In3Ti on amorphous ZrO2 / ML-r2SCAN (remark: a learned potential made the glass) / unrelaxed work of separation 1.11 J/m²
CaTa2CdSb2O12 [C2] / ML-r2SCAN / predicted band gap 3.53 eV
Ba2V2O7 (barium divanadate) [P-42_1m] / ML-HSE06 / static dielectric constant 9.4
amorphous Ge35Te65 / ML-r2SCAN+D3 (remark: a learned potential made the glass) / formation energy 0.06 eV/atom